ML-DFT (r2SCAN) gives cubic Hg5Al8C (No. 199) a predicted E_g of 0.0 eV.
ML-DFT (r2SCAN) gives SrMgAsF (P4/nmm) a predicted E_g of 2.1 eV.
ML-DFT (r2SCAN) predicts that trigonal Hf16Si9C3F8 (No. 164) has a predicted E_g of 0.0 eV.
ML-r2SCAN+rVV10 predicts that orthorhombic Sb2Nb3HS6 (No. 64) has a predicted E_g of 0.0 eV.